Estimates for ideal, clean interfaces

P42/mnm MoO2(101) on Fm-3m KCl(110) was studied in surrogate r2SCAN+rVV10 (remark: this method failed a lab check: work of separation), where its interface separation energy equals 0.74 J/m^2.
the CuAlTe₂(110) (I4̄2d)/GeO₂(101̄1) (P3₁21) interface was studied in surrogate r2SCAN+rVV10, where its interface separation energy equals 1.13 J/m^2.
Im-3m V(100) on P-62m SrAs(10-10) was studied in surrogate r2SCAN+rVV10 (remark: this method failed a lab check: work of separation), where its interface separation energy equals 2.03 J/m^2.
I4/m Hf5Te4(100) on Fd-3m La2Zr2O7(110) was studied in surrogate r2SCAN+rVV10 (remark: this method failed a lab check: work of separation), where its interface separation energy equals 1.16 J/m^2.
the TaN(100) (Fm3̄m)/LaTe(100) (Fm3̄m) interface was studied in surrogate r2SCAN+rVV10, where its interface separation energy equals 1.39 J/m^2.
the RuAl(110) (Pm3̄m)/BiOF(001) (P4/nmm) interface was studied in surrogate r2SCAN+rVV10 (remark: this method failed a lab check: work of separation), where its interface separation energy equals 0.88 J/m^2.
Within surrogate r2SCAN+rVV10, the W₂C(101) (Pbcn)/LaSn₃(111) (Pm3̄m) interface is found to have an interface separation energy of 2.97 J/m^2.
Pm-3m LaZn(110) on Pm-3m Rb3AuO(110) was studied in surrogate r2SCAN+rVV10 (remark: this method failed a lab check: work of separation), where its interface separation energy equals 1.68 J/m^2.
C2/m Ni3Sn4(100) on P-3m1 La2O3(0001) was studied in surrogate r2SCAN+rVV10 (remark: this method failed a lab check: work of separation), where its interface separation energy equals 1.32 J/m^2.
the Hf₅Ge₃(101̄0) (P6₃/mcm)/CaP(101̄0) (P6̄2m) interface was studied in surrogate r2SCAN+rVV10 (remark: this method failed a lab check: work of separation), where its interface separation energy equals 3.2 J/m^2.
Within surrogate r2SCAN+rVV10, the CaMg₂N₂(101̄1) (P3̄m1)/Hf₂N₂S(011̄1) (P3̄m1) interface is found to have an interface separation energy of 1.47 J/m^2.
the MnIr(112) (P4/mmm)/Ba₃SnO(110) (Pm3̄m) interface was studied in surrogate r2SCAN+rVV10, where its interface separation energy equals 1.63 J/m^2.
Within surrogate r2SCAN+rVV10, the W₂B(001) (I4/mcm)/Hf₅Ge₃(101̄0) (P6₃/mcm) interface is found to have an interface separation energy of 4.94 J/m^2.
the HgF₂(111) (Fm3̄m)/CaF₂(111) (Fm3̄m) interface was studied in surrogate r2SCAN+rVV10, where its interface separation energy equals 1.05 J/m^2.
Within surrogate r2SCAN+rVV10, the ZnSiN₂(010) (Pna2₁)/Ca₃VN₃(100) (Cmcm) interface is found to have an interface separation energy of 1.75 J/m^2.
Within surrogate r2SCAN+rVV10, the La₂O₂Te(101) (I4/mmm)/Sm₂O₂Te(101) (I4/mmm) interface is found to have an interface separation energy of 1.75 J/m^2.